Surrogate-model predictions for possibly hypothetical materials.

crystal, symmetry, functional, static permittivity
YCrN3, Cmcm, ML-r2SCAN, 23.7
Fe-1212 (FeCu2YSr2O7), "Ima2, No. 46", ML-r2SCAN and HSE06, 14.3